Formula	Symmetry	Case	Method	Remark	Result
Na$_{3}$LiFe$_{4}$O$_{12}$	R-3	-	ML-HSE06	-	predicted band gap E$_{g}$ 2.55 eV
BaTiO3/LaScO3 on KTaO3(001)	-	-	an ML model of a dielectric-dependent hybrid with spin–orbit coupling	this method failed a lab check	valence band offset E$_{v}$(BaTiO$_{3}$) − E$_{v}$(LaScO$_{3}$) 0.23 eV
AgAl$_{5}$S$_{8}$	P-42m	$\mathrm{V_{Ag}}$	ML-r²SCAN+rVV10 with HSE06 band edges	further charges may be stable	(0/-1) level relative to the valence band maximum 0.54 eV
Ga$_{2}$FePO$_{7}$	Pmma	-	ML-r²SCAN	without LO-TO splitting	ω$_{max}$(Γ) 1078 cm^-1
alpha-HfNCl	-	-	ML-r²SCAN+rVV10	without LO-TO splitting	ω$_{max}$(Γ) 674 cm^-1
P-4m2 InGaAs2(100) [zincblende (110)] on R3m InGaZnO4(11-20)	-	-	ML-r²SCAN+rVV10 with HSE06 band edges	-	valence band offset E$_{v}$(InGaAs$_{2}$) − E$_{v}$(InGaZnO$_{4}$) 2.46 eV
B$_{5}$C$_{36}$N$_{5}$	P3m1	-	ML-HSE06	-	predicted band gap E$_{g}$ 0.04 eV
Zr$_{2}$Ni$_{2}$Au	Cmcm	$\mathrm{V_{Ni}}^{0}$, Ni-rich	ML-r²SCAN	-	ΔE$_{f}$ 1.51 eV